Rough figures, taken from calculations and perturbed at random

With approximate hybrid DFT (HSE06), we obtain for the Zn–Zn complex (Zn_Sn–Zn_Sn) in rutile tin(IV) oxide [P4_2/mnm] (remark: Zn_Sn–Zn_Sn(-4) may not be converged) a binding energy for Fermi level at the conduction band minimum (energy released on pairing) of -1.13 eV.